Estimates for ideal, clean interfaces

estimated r2SCAN+rVV10 gives hexagonal La(0001) grown on Zr$_3$Al$_3$C$_5$(0001) a work of separation W$_{sep}$ of 2.2 J m⁻².
estimated r2SCAN+rVV10 predicts that Cmcm CaSO4(100) on I41/amd GdVO4(100) has a work of separation W$_{sep}$ of 1.2 J m⁻².
estimated r2SCAN+rVV10 predicts that YZn(110) grown on TiAlN$_2$(110) [rock salt (100)] has a work of separation W$_{sep}$ of 1.6 J m⁻².
estimated r2SCAN+rVV10 gives Cr$_3$C$_2$(101) grown on SmRh(110) a work of separation W$_{sep}$ of 3.2 J m⁻².
estimated r2SCAN+rVV10 predicts that Ni$_3$Sn$_4$(001) grown on Bi(0001) has a work of separation W$_{sep}$ of 0.9 J m⁻².
estimated r2SCAN+rVV10 gives HfN(100) grown on YGe(111) a work of separation W$_{sep}$ of 1.5 J m⁻².
estimated r2SCAN+rVV10 predicts that body-centered cubic W(110) grown on NiSb(10-11) has a work of separation W$_{sep}$ of 3.6 J m⁻².
estimated r2SCAN+rVV10 predicts that LaMg$_3$(100) grown on Ca$_4$Bi$_2$O(001) (remark: this method failed a lab check: work of separation) has a work of separation W$_{sep}$ of 0.8 J m⁻².
estimated r2SCAN+rVV10 predicts that ThO$_2$(111) grown on Cu$_2$S(102) has a work of separation W$_{sep}$ of 0.9 J m⁻².
estimated r2SCAN+rVV10 predicts that CoSn(10-10) grown on YGe$_3$(010) has a work of separation W$_{sep}$ of 2.9 J m⁻².
estimated r2SCAN+rVV10 gives TaS$_3$(10-2) grown on NbAs(001) a work of separation W$_{sep}$ of 2.5 J m⁻².
estimated r2SCAN+rVV10 gives CuAu$_3$(111) grown on Bi$_2$Te$_3$(0001) (remark: this method failed a lab check: work of separation) a work of separation W$_{sep}$ of 0.8 J m⁻².